Machine-learning estimates (not calculations):

a-Ge31Si37Se26S6 (at.%)
functional: ML-r2SCAN+rVV10
remark: a learned potential made the glass
gravimetric density: 3.85 g cm⁻³

CaSr23Pu4O32 (No. 65)
functional: ML-r2SCANh
estimated electronic band gap: 2.63 eV

anti-K2NiF4-type Ca4Bi2O, cerium-for-calcium substitution (Ce_{Ca})
functional: an ML model of the study of a defect (r2SCAN+rVV10, against HSE06's band edges)
remark: further charges may be stable
defect formation energy E_f (E_F at midgap, most favorable chemical potentials): 0.03 eV

tetragonal Ag2BaGeS4(001)/hexagonal CrSi2(10-10)
functional: ML-r2SCAN+rVV10
remark: this method failed a lab check
work of separation: 1.64 J/m^2

Mn2(BO3)F (No. 62), fluorine-on-oxygen antisite defect (F_{O}), under the most favorable growth conditions for the defect
functional: ML-r2SCAN with HSE06 band edges
remark: further charges may be stable
formation energy with the Fermi level at midgap: 1.05 eV

VPdGa (No. 107)
functional: ML-r²SCAN
unscreened plasma frequency: 3.34 eV

amorphous As32Ge11Te50Se7
functional: ML-r2SCAN+D3
remark: a learned potential made the glass
estimated electronic gap not counting tail states: 1.08 eV

amorphous Al0.7Si0.3O1.65 on Ge
functional: ML-r2SCAN with hybrid band edges
remark: a learned potential made the glass; this method failed a lab check
conduction band offset (CBO, Al0.7Si0.3O1.65 minus Ge): 3.42 eV

CaLa2Te4 (No. 63)
functional: ML-HSE
estimated electronic band gap: 1.24 eV

Cs2CuF4 (0 1 0) surface (No. 64), from the bulk band edges
functional: ML-HSE
valence band maximum below the vacuum level: 5.58 eV

Yb3Si5/ZnO(000-1)
functional: ML-r2SCAN with HSE06 band edges
remark: this method failed a lab check
barrier height Φ_Bn: -0.12 eV

Lu2SiIr3S3 (Pm)
functional: ML-r2SCAN+rVV10
estimated electronic band gap: 0.00 eV

BiFeS3 (No. 36), manganese-for-iron substitution (Mn_{Fe}), under the most favorable growth conditions for the defect
functional: ML-r2SCAN+rVV10 with HSE06 band edges
remark: further charges may be stable
formation energy with the Fermi level at midgap: 0.22 eV

Ta(110) coating on β-YF3-type YF3(111)
functional: ML-r2SCAN+rVV10
remark: this method failed a lab check
work of separation: 1.00 J/m^2

V2HfO4 (1 1 0) surface (No. 227), from the bulk band edges
functional: ML-HSE
valence band maximum below the vacuum level: 4.20 eV

Cu2AsS4 (No. 121)
functional: ML-r²SCAN
bulk modulus B: 44.5 GPa

Bi(01-12) contact to 1L antimonene
functional: ML-r2SCAN+rVV10
energy per unit area to separate the interface into unrelaxed slabs: 0.34 J/m^2

amorphous Si77Al23 oxynitride with 60% N
functional: ML-r2SCAN+rVV10
remark: a learned potential made the glass
gravimetric density: 2.91 g cm⁻³

Zr5Si3/ZnO(10-10)
functional: ML-r²SCAN
interfacial energy: -1.41 J/m^2

a-Hf0.91Sn0.09O1.11N0.6
functional: ML-r2SCAN+rVV10
remark: a learned potential made the glass
gravimetric density: 9.68 g cm⁻³

SrSnS3 (No. 148), strontium vacancy (V_{Sr})
functional: ML-r2SCAN+rVV10 with HSE06 band edges
remark: further charges may be stable
(0/+1) charge transition level above the VBM: 0.92 eV

YScZn4Ag2S8 (2 1 0) surface (No. 1)
functional: ML-r2SCAN+rVV10
surface formation energy: 0.64 J/m^2

Hf15ReS32 (No. 8)
functional: ML-r²SCAN
bulk modulus B: 38.3 GPa

AlGaAs (Al content 81.25%)/AlGaAs (Al content 56.25%) heterojunction (substrate: AlAs0.1875P0.8125(001))
functional: ML-HSE06 + spin-orbit coupling
remark: this method failed a lab check
CBO (Al0.5625Ga0.4375As − Al0.8125Ga0.1875As): 0.14 eV

Li4PdH5 (No. 87)
functional: ML-r²SCAN
bulk modulus B: 50.4 GPa

Al4Ge3O12 (No. 109), oxygen vacancy migration, ion charge: 2, path: the easiest
functional: ML-HSE06 on a learned potential's paths
migration barrier E_m: 1.36 eV

MgIn2O4 (No. 166)
functional: ML-r2SCAN+rVV10
remark: without LO-TO splitting
maximum zone-center phonon frequency (no LO-TO splitting): 669 1/cm

ScSbO4 (I41md), (100) surface
functional: ML-r2SCAN+U
valence band maximum below the vacuum level: 7.81 eV

PdS (P42/m), interstitial Ag
functional: an ML model of the study of a defect (r2SCAN, against HSE06's band edges)
remark: further charges may be stable
defect formation energy E_f (E_F at midgap, most favorable chemical potentials): 0.98 eV

YTaC2 (R-3m)
functional: ML-PBEsol + spin-orbit coupling
bulk resistivity at room temperature: 31.7 μΩ cm

ScInS2 (No. 194)
functional: ML-r²SCAN
bulk modulus B: 51.7 GPa

K5Zn3P3O13 (P21), (100) surface
functional: ML-r²SCAN
valence band maximum below the vacuum level: 4.93 eV